Estimates from a network trained on simulations for real and hypothetical materials (not first-principles results):

- EuFe2P2 [I4/mmm, No. 139]: ML-r²SCAN bulk resistivity at room temperature 41.9 μΩ cm
- Ca4Ti3O10 [Pbca, No. 61]: ML-r2SCAN+rVV10, without spin-orbit coupling, averaged at 300 K, over all directions average hole effective mass 5.2 m_0